Every entry in this file is a machine-learned estimate of what the listed functional would return, not a calculated or measured result. Some random noise has been added.

The ML-HSE06 prediction for the binding energy of the complex for neutral defects (positive = bound) of a Se–Li defect pair (Se(Si)–Li(i)) in Si is about 0.4 eV.
Within ML-r2SCAN, the interfacial segregation energy (energy at the preferred interface site, taking the semiconductor interior as zero) for aluminum at a site normally held by Si in the interfacial region of BaGe/Si(111) (remark: an idealized interface) comes to -1.5 eV.
The short answer is that the ML-r2SCAN interfacial segregation energy (energy at the preferred interface site, taking the semiconductor interior as zero) for aluminum occupying one Si site at the junction of Sr (fcc) and Si(100) (remark: an idealized interface) is -0.7 eV.
Going by ML-HSE06, the Eb for neutral defects (positive means attraction) for Au in an interstitial position next to Na in an interstitial position in zinc-blende aluminum arsenide should be about 1.7 eV.
As for the vacancy-La pair (V_Cd–La_Cd) in cubic cadmium(II) telluride, the binding energy (positive = bound) for neutral defects with ML-HSE06 comes out at 1.5 eV.
